Estimates, from a fitted model

For each compound: ML-estimated Debye θ [K]; ML-estimated room-temperature thermal conductivity [W/(m K)]; ML-estimated bulk modulus B [GPa]; ML-estimated formation enthalpy [eV/atom]
Co3B2Te6 is 213, 3.6, 44.8, -0.12
Ba2PdGe3 (Fddd, #70) is 222, 2.5, 50, -0.72
Al4O is 504, 26, 90, -0.82
Sr3Fe7B2 is 299, 3.1, 74, -0.08
Mg0.7Al0.15Li0.1125Zr0.0375B2 (P6/mmm, #191) is 975, 61, 142, -0.28
LiMgPH2O5 (Pca21, #29) is 548, 2.0, 52, -2.33
CaSi3Rh (I4mm, #107) is 373, 22, 104, -0.62
Pr0.95Tb0.05Ni0.79Bi1.98 (P4/nmm, #129) is 189, 9, 74, -0.66
V6Co6C is 467, 6.3, 239, -0.25
HfRu2 (P63/mmc, #194) is 310, 11, 242, -0.40
LiCa2HPd3 is 270, 64, 69, -0.58
Cr0.57Ru0.43 is 470, 14, 232, 0.02
RbLa2Br7 is 157, 0.56, 21.4, -2.30
CCu2 is 396, 26, 145, 0.46
Zr2Al0.3Sn0.7C is 445, 21, 141, -0.88
GdSbO4 is 407, 5.7, 147, -2.66
MgFe2H2C2 is 525, 6.5, 104, -0.07
LaGa2Si2 is 330, 29, 80, -0.51
LaSi2Ni3 is 382, 15, 125, -0.67
Nb0.11B0.89 is 892, 40, 226, -0.21
TiCo0.9Ni0.1 (Pm-3m, #221) is 401, 29, 159, -0.41
Cr0.7Fe0.3 is 552, 7.1, 198, 0.05
MgBi is 159, 16, 35.3, -0.27
CsI7Hg3 is 89.2, 0.27, 12.2, -0.60
CaHo2CuO5 is 416, 2.6, 137, -3.11
Al20SnMo4 (I4/m, #87) is 483, 15, 110, -0.21
EuIr3O2 is 272, 10, 214, -1.01
CeFeSb3 (Pbcm, #57) is 238, 1.4, 78, -0.59
ErGeW is 281, 7.7, 132, -0.53
Ca5Si8 is 456, 16, 62, -0.43
Na0.576Rb0.024CoF2 is 376, 2.3, 65, -2.35
Mg0.08Sc0.92 is 347, 10, 55, -0.12